Rough figures, taken from calculations and perturbed at random.

Method: approximate r²SCAN+rVV10; property: ideal work of separation; structure: Cr(110) bonded to TiO2-ended cubic perovskite-structured SrTiO3(001) (remark: this method failed a lab check: a work of adhesion's change between two substrates); value: about 2.09 J m-2.
Estimated ideal work of separation for a Cu2HgSiSe4(110) (Pmn2_1)/MoS2(0001) (R3m) junction (approximate r²SCAN+rVV10): 0.36 J m-2.
In this work, the ideal work of separation for P4/nmm ZrSiSe(001) on I23 Bi12SiO20(100) (remark: this method failed a lab check: work of separation) at the approximate r²SCAN+rVV10 level is 0.2 J m-2.
The approximate r²SCAN+rVV10 functional places the ideal work of separation for an Ir4Si5(100) (P2_1/m)/RbSmO2(0001) (R-3m) junction (remark: this method failed a lab check: work of separation) at 0.37 J m-2.
The predicted ideal work of separation for a PdTe2(0001) (P-3m1)/YGa2(11-20) (P6/mmm) junction, using approximate r²SCAN+rVV10, is 1.75 J m-2.
Within the approximate r²SCAN+rVV10 approximation, the ideal work of separation for P21/c As2Se3(010) on R-3c Ba3W2O9(01-12) takes the value 0.51 J m-2.
Evaluating the ideal work of separation for Mo(110) on GaPO4(01−12) (berlinite structure) (remark: this method failed a lab check: a work of adhesion's change between two substrates) with approximate r²SCAN+rVV10 gives 2.31 J m-2.
If you need the ideal work of separation for Pm-3m HoMg(100) on Pm-3m ScAl3(100), approximate r²SCAN+rVV10 gives 2.9 J m-2.
Within approximate r²SCAN+rVV10, the ideal work of separation for a MgO(100) (Fm-3m)/BN(0001) (P6_3/mmc) junction comes to 1.09 J m-2.
For a system consisting of Co(0001) bonded to lithium metasilicate-structured Li2SiO3(100) (remark: this method failed a lab check: a work of adhesion's change between two substrates), the approximate r²SCAN+rVV10 ideal work of separation is 0.78 J m-2.
Property: ideal work of separation; system: a Sc2O3(100) (Ia-3)/InNbO4(010) (P2/c) junction; approximate r²SCAN+rVV10 value: 1.8 J m-2.
In the case of a Ti2AlN(0001) (P6_3/mmc)/Y2BiO2(103) (I4/mmm) junction, the ideal work of separation from approximate r²SCAN+rVV10 is about 2.79 J m-2.
Next is a TaSb2(20-1) (C2/m)/InAs(110) (F-43m) junction (remark: this method failed a lab check: work of separation), where approximate r²SCAN+rVV10 puts the ideal work of separation at about 0.69 J m-2.
According to approximate r²SCAN+rVV10, the ideal work of separation for a KErS2(10-14) (R-3m)/AgIn5Se8(001) (P-42m) junction equals 0.18 J m-2.
The table lists the approximate r²SCAN+rVV10 ideal work of separation for a ScSe(100) (Fm-3m)/HfRu(111) (Pm-3m) junction as about 2.55 J m-2.
For Cr(110) bonded to Al-ended 312 MAX-structured Ti3AlC2(0001), the ideal work of separation expected from approximate r²SCAN+rVV10 is 3.2 J m-2.
